crystal & space group & system & theory & remark & result \\
\hline
CaTiO3 & P-1 & (100) surface & ML-r²SCAN & - & E_vac − E_VBM 6.40 eV \\
Sr2Sc2Se5 & C2/c & (110) surface & ML-r²SCAN & - & surface energy σ 0.54 J/m² \\
AuNi2Co6Cr17S34 & R3m & - & ML-r2SCANh & - & predicted band gap 0.82 eV \\
BP4S3Br3 & P21/m & native B interstitial & ML-HSE & further charges may be stable & (+1/0) level relative to the valence band maximum 1.56 eV \\
YTl2Sb4O12Cl & P222 & vacant Sb site & ML-r2SCAN+rVV10 with HSE06 band edges & further charges may be stable & (0/-1) level relative to the valence band maximum 0.70 eV \\
Al2Ge2O7 & C2/c & - & ML-r2SCAN+rVV10 & - & formation energy -2.51 eV per atom \\
Bi2WO10Te2 (11-1) surface & C2/c & from the bulk band edges & ML-r²SCAN & - & E_vac − E_VBM 6.11 eV \\
W2HgSe2S2 & R-3m & - & ML-r²SCAN & - & bulk modulus B0 37.7 GPa \\
Ni5Ti6 (211) surface & P4/mmm & - & ML-r²SCAN & - & work function Φ 3.83 eV \\
TaC(100) (Fm-3m)/As2Te3(100) (C2/m) stack & - & - & ML-r2SCAN+rVV10 with HSE06 band edges & this method failed a lab check & Schottky barrier to the conduction band 0.09 eV \\
TeO2-Nb2O5-WO3 glass (25.8 mol% Nb2O5 and 16.4 mol% WO3, balance TeO2) & - & - & ML-r²SCAN & a learned potential made the glass & DC dielectric constant 24.4 \\
Ga4CdAs4S & R3m & Mg on the Ga site & ML-HSE & further charges may be stable & (0/-1) level relative to the valence band maximum 0.03 eV \\